Estimates for ideal, clean interfaces

Calculations on a Zr₃GeO₈(101)/Mg₂Ge(110) stack with ML-r2SCAN+rVV10 yield a work of separation per unit area of 1.83 J/m^2.
Calculations on a Zr₃AlN(001)/Na(111) stack with ML-r2SCAN+rVV10 yield a work of separation per unit area of 1.13 J/m^2.
With ML-r2SCAN+rVV10, we obtain for P4/mmm CuAu(001) on R-3m B13C2(01-15) a work of separation per unit area of 3.46 J/m^2.
With ML-r2SCAN+rVV10, we obtain for I41/amd TiO2(112) on P-4m2 InGaP2(112) [zincblende (110)] a work of separation per unit area of 0.43 J/m^2.
With ML-r2SCAN+rVV10, we obtain for the Ir(001)/ZrN(110) interface (remark: this method has passed no lab check, and failed one on pairs that react) an interface separation energy of 4.78 J/m^2.
With ML-r2SCAN+rVV10, we obtain for a SrAg₅(101̄0)/ScAl₃(100) stack a work of separation per unit area of 2.02 J/m^2.
With ML-r2SCAN+rVV10, we obtain for a Hf(101̄1)/CoPt(101) stack a work of separation per unit area of 4.78 J/m^2.
Calculations on P-62m TaN(11-20) on I-42d CdSnAs2(110) with ML-r2SCAN+rVV10 (remark: this method failed a lab check: work of separation) yield a work of separation per unit area of 0.73 J/m^2.
Calculations on C2/m TaAs2(10-1) on P63/mmc La(0001) with ML-r2SCAN+rVV10 yield a work of separation per unit area of 2.66 J/m^2.
With ML-r2SCAN+rVV10, we obtain for a KF(100)/BaSnF₆(011̄2) stack a work of separation per unit area of 0.43 J/m^2.
With ML-r2SCAN+rVV10, we obtain for a TiSb₂(110)/MnPt(101) stack a work of separation per unit area of 2.65 J/m^2.
Calculations on a NaRhO₂(0001)/cubic ZrO₂(111) stack with ML-r2SCAN+rVV10 yield a work of separation per unit area of 0.77 J/m^2.
Calculations on a DyH₂(111)/HfGe₂(010) stack with ML-r2SCAN+rVV10 yield a work of separation per unit area of 2.28 J/m^2.
Calculations on Fe(110) on Al2O3(0001) (corundum structure) with ML-r2SCAN+rVV10 (remark: this method failed a lab check: a work of adhesion's change between two substrates) yield an interface separation energy of 1.65 J/m^2.
Calculations on Cmcm BaPd(111) on Pnma BaCu2Se2(001) with ML-r2SCAN+rVV10 (remark: this method failed a lab check: work of separation) yield a work of separation per unit area of 1.8 J/m^2.
With ML-r2SCAN+rVV10, we obtain for a Tc(101̄0)/CaWO₄(101) stack (remark: this method failed a lab check: work of separation) a work of separation per unit area of 0.88 J/m^2.